Estimates for ideal, clean interfaces

Formula & Functional & Work of separation [J/m²] \\
\hline
cubic ZrIr$_{3}$(100) grown on cubic CoSi(100) & ML-predicted r2SCAN+rVV10 & 4.67 \\